Estimates for ideal, clean interfaces

- film of cubic La (100) on hexagonal MoP (10$\bar{1}$0): ML-r2SCAN+rVV10 interface separation energy 3.58 J/m^2
- film of rhombohedral PdCoO$_2$ (01$\bar{1}$2) on cubic BeTe (110): ML-r2SCAN+rVV10 (remark: this method failed a lab check: work of separation) interface separation energy 0.98 J/m^2
- film of tetragonal Cu$_2$CdSiTe$_4$ (103) on orthorhombic AlGaN$_2$ (010) [wurtzite (10-10)]: ML-r2SCAN+rVV10 interface separation energy 0.77 J/m^2
- PtSi (111) with a Zr (0001) overlayer: ML-r2SCAN+rVV10 (remark: this method has passed no lab check, and failed one on pairs that react) work of interfacial separation per unit area 4.2 J/m^2
- PdSi (111) with a Li (110) overlayer: ML-r2SCAN+rVV10 (remark: this method has passed no lab check, and failed one on pairs that react) work of interfacial separation per unit area 2.34 J/m^2
- film of cubic NdMg$_2$ (111) on hexagonal Ta$_2$GaC (0001): ML-r2SCAN+rVV10 interface separation energy 3.17 J/m^2
- film of hexagonal VB$_2$ (10$\bar{1}$2) on cubic ZrC (100): ML-r2SCAN+rVV10 interface separation energy 2.77 J/m^2
- film of hexagonal Ru (10$\bar{1}$0) on rhombohedral RbHoS$_2$ (0001): ML-r2SCAN+rVV10 (remark: this method failed a lab check: work of separation) interface separation energy 0.47 J/m^2